{"compound": "AgBSe₂", "space_group": "I-42d, No. 122", "method": "ML-r²SCANh, of the electrons alone, at long wavelengths", "linear birefringence": 0.13}